Q: What does ML-r2SCAN+rVV10 with HSE06 band edges give for TaN(10$\bar{1}$0) (P$\bar{6}$m2) on orthorhombic AlInN$_2$(010) [wurtzite (10-10)] (remark: this method failed a lab check)?
A: The Schottky barrier to the conduction band is 0.34 eV.